Properties predicted by machine learning for possibly hypothetical materials (not simulated directly).

1. largely disordered MgW–a-Al2O3 interface, with 7 O/nm² at the interface: ML-r2SCAN meta-GGA (remark: a learned potential made the glass; this method failed a lab check) effective work function 3.35 eV
2. V-terminated V2AlC(0001) with a Ti(0001) overlayer: ML-r2SCAN+rVV10 (remark: this method failed a lab check) work of separation 4.88 J/m²
3. RuO2(110)/monolayer SnSe2: ML-r2SCAN+rVV10 with HSE06 band edges (remark: this method failed a lab check) electron barrier 0.43 eV
4. Ca7AlSn4Sb6P5 (space group C2), (101) facet: ML-r2SCAN+rVV10 ionization energy 4.30 eV
5. FrMoOBr4 (space group I4/mmm): ML-r2SCAN meta-GGA bulk modulus 13.8 GPa
6. Ca2Ge3O8 (space group C2/m): ML-HSEsol electronic permittivity 3.29
7. NiPNO5 (space group Pmn21): ML-r2SCAN+U bulk modulus 74 GPa
8. amorphous Zn78Pb13Ag9 oxide: ML-r2SCAN+rVV10 (remark: a learned potential made the glass) formation energy -1.45 eV/atom
9. Rb6Au3I10Br5 (space group P4/mmm): ML-r2SCAN+rVV10 shear modulus 5.8 GPa
10. tetragonal NbAs(001)/triclinic Nb2Se9(001) interface: ML-r2SCAN+rVV10 with HSE06 band edges (remark: this method failed a lab check) electron barrier 0.62 eV
11. a-Mg2Er2O5 on 4H-SiC: ML-r2SCAN with hybrid band edges (remark: a learned potential made the glass; this method failed a lab check; 4f levels left out) electron barrier -0.04 eV
12. tricobalt nitride (space group P-6m2), neutral nitrogen vacancy (V_N), in the nitrogen-rich limit: ML-r2SCAN meta-GGA defect formation energy 0.12 eV